Surrogate-model predictions for known or invented materials (not calculations).

Task: estimate the ML-r2SCAN result for VIn4Fe4Te9Se3 in Pnma.
Answer: modulus of elasticity in shear 14.6 GPa